Surrogate-model predictions

Fd-3m MgSc2S4(110) on Fm-3m SrO(100) was studied in ML-predicted r²SCAN+rVV10, where its work of separation (WoS) equals 0.85 J/m2.
Within ML-predicted r²SCAN+rVV10, P4/mbm Ta3B2(111) on Pmmn Cu3Ge(001) is found to have a work of separation (WoS) of 4.02 J/m2.
SiGe(110) grown on cubic ZnS(100) was studied in ML-predicted r²SCAN+rVV10, where its work of separation (WoS) equals 1.3 J/m2.
Within ML-predicted r²SCAN+rVV10, Ir(111) grown on Co2B(101) is found to have a work of separation (WoS) of 5.29 J/m2.
Au(110) grown on YGe3(001) was studied in ML-predicted r²SCAN+rVV10, where its work of separation (WoS) equals 2.19 J/m2.
Within ML-predicted r²SCAN+rVV10, MoP(10-10) grown on NiSb2(010) is found to have a work of separation (WoS) of 1.21 J/m2.
Within ML-predicted r²SCAN+rVV10, TaN(10-10) (P-62m) grown on Hf5Si3(0001) is found to have a work of separation (WoS) of 4.35 J/m2.
NbO(100) grown on NiO(100) was studied in ML-predicted r²SCAN+rVV10 (remark: this method failed a lab check: work of separation), where its work of separation (WoS) equals 2.84 J/m2.